Properties predicted by machine learning for possibly hypothetical materials (not calculations):

crystal; symmetry; case; method; result
Sc2Zn2Ag; P321, no. 150; (10-11) slab; ML-RPBE; adsorption energy of N by RPBE -1.99 eV
Ru4Ta6Np6Ag2N9; C2/m, no. 12; (0 0 1) slab; an ML model of the study of adsorption in HSE06+D4 (starting from r2SCAN's structures); adsorption energy of O by HSE06+D4 -0.26 eV